# Estimates from a network trained on simulations for materials that may not exist

When hafnium manganese germanide (HfMnGe$_2$) (space group Pbam, no. 55) is calculated with ML-r2SCAN, the resistivity times mean free path along best axis is 24.9 ×10⁻¹⁶ Ω m².

We ran ML-r2SCAN+rVV10 on the Ba-Rh-Bi compound Ba$_2$Rh$_3$Bi$_4$ (space group Fmmm, no. 69) and found that its resistivity times mean free path along best axis is 28.6 ×10⁻¹⁶ Ω m².

We ran ML-r2SCAN on the Nd-Sc-Sr compound Nd$_3$Sc$_2$Sr$_3$ (space group P6$_3$/mcm, no. 193) and found that its resistivity times mean free path along best axis is 30.6 ×10⁻¹⁶ Ω m².

When manganese titanium antimonide (MnTi$_{12}$Sb$_3$) (space group P4/mmm, no. 123) is calculated with ML-r2SCAN, the resistivity times mean free path along best axis is 19.4 ×10⁻¹⁶ Ω m².

We ran ML-r2SCAN on the V-Ru-Ir compound V$_2$Ru$_5$Ir (space group Cm, no. 8) and found that its resistivity times mean free path along best axis is 7.5 ×10⁻¹⁶ Ω m².

We ran ML-r2SCAN on the Pt-Mg-Ga-Al compound PtMgGa$_2$Al$_4$ (space group P4/mmm, no. 123) and found that its resistivity times mean free path along best axis is 12.3 ×10⁻¹⁶ Ω m².

When the La-Mg-Zn compound La$_6$MgZn$_3$ (space group Pmc2$_1$, no. 26) is calculated with ML-r2SCAN, the resistivity times mean free path along best axis is 28.3 ×10⁻¹⁶ Ω m².

We ran ML-r2SCAN+rVV10 on Pt$_3$Cu$_6$VNbSe$_{16}$ (space group P$\bar{4}$2m, no. 111) and found that its resistivity times mean free path along best axis is 41.0 ×10⁻¹⁶ Ω m².